Estimates for ideal, clean interfaces

Q: What does ML-r2SCAN+rVV10 give for a film of trigonal IrGe4(10-10) on tetragonal CoSn2(100)?
A: The work per unit area to separate the interface into two free surfaces is 1.6 J/m^2.